Approximate values from a learned model for known or invented materials (not calculations)

* Li2CaTiO4 (space group I-42m): ML-r²SCAN electronic permittivity by r2SCAN 3.36
* Na2CuO2 (space group C2/m): ML-HSE electronic permittivity 3.32